compound; symmetry; case; functional; remark; result
AlMgLaZrON glass (24.3 at.% Al, 8.4 at.% Mg, 7.1 at.% La, 4.4 at.% Zr, 38.5 at.% O and 17.3 at.% N); -; -; ML-r2SCAN; a learned potential made the glass; DC dielectric constant 14.3
Mn₂Se₃O₈; Pm3̄m; -; ML-r²SCAN+U; without LO-TO splitting; highest-frequency Γ mode without LO–TO splitting 871 cm^-1
Ca2NdMg3Cu2Au; I4/mmm; -; ML-r2SCAN; -; plasma energy 3.86 eV
LiBe₂AlSe₄; Pmn2₁; -; ML-r2SCAN; -; r2SCAN high-frequency relative permittivity 5.14
Se-Si-Ge glass (11 at.% Si and 4 at.% Ge, balance Se); -; -; ML-r²SCAN with HSE06's shift; "a learned potential made the glass; this method failed a lab check"; estimated optical gap E_opt from Tauc extrapolation 1.63 eV
Ti₈GaB₂N₂; Amm2; -; ML-r2SCAN; -; intrinsic resistivity at 300 K 49 μΩ·cm
aluminum phosphorus silicon oxide glass (Al₀.₅₇P₀.₃₂Si₀.₁₁O₁.₈₇₅); -; -; ML-r²SCAN+rVV10; a learned potential made the glass; E_form -2.91 eV per atom
Bi₀.₅Y₀.₅LuO₃/CaSnO₃ heterojunction on a (001) SrZrO₃ substrate; -; -; an ML model of a dielectric-dependent hybrid + spin-orbit coupling; this method failed a lab check; valence band offset ΔEv (positive if lower in CaSnO₃) 1.67 eV
KCdPdTaO6; F-43m; neutral O vacancy, O-rich; ML-r²SCAN+rVV10; -; formation energy E_f 2.20 eV
S-Ga-As-Ge glass (27 at.% Ga, 25 at.% As and 9 at.% Ge, balance S); -; -; ML-HSE06; a learned potential made the glass; estimated electronic band gap ignoring tail states 2.28 eV
RbScSeS; R3m; (101̄1) facet; ML-r²SCAN+rVV10; -; γ_surf 0.57 J/m2
Se-Ge-As-Sb glass (29 at.% Ge, 22 at.% As and 6 at.% Sb, balance Se); -; -; ML-r²SCAN with HSE06's shift; "a learned potential made the glass; this method failed a lab check"; estimated optical gap E_opt from Tauc extrapolation 1.02 eV
TmMg(111) on top of FeF₂(101); -; -; ML-r²SCAN+rVV10 with HSE06 band edges; "this method failed a lab check; 4f levels left out"; n-SBH 1.64 eV
SnO(SeO₃); Ima2; -; ML-r²SCAN and r²SCAN+rVV10; -; high-frequency relative permittivity 3.66
N-terminated diamond(110)–Nb₃In interface; -; -; ML-r²SCAN with HSE06 band edges; this method failed a lab check; n-SBH 2.72 eV
silicon titanium lanthanum oxide glass (Si₀.₄₄Ti₀.₄₁La₀.₁₅O₁.₉₂₅); -; -; ML-r²SCAN with HSE06's shift; "a learned potential made the glass; this method failed a lab check"; estimated optical gap E_opt from Tauc extrapolation 4.44 eV